Surrogate-model predictions

Calculations on the V_As defect with substitutional Cd on the B site as its nearest neighbour in zinc-blende BAs with estimated HSE06 (remark: shallow levels aren't counted) yield an energy of the -1/-2 transition above the valence band top of 1.82 eV.
Calculations on the Hf_Ga-Mg_Ga complex in wurtzite GaN in P63mc with ML-HSE06 yield a binding energy (Fermi level at mid-gap) of 0.54 eV.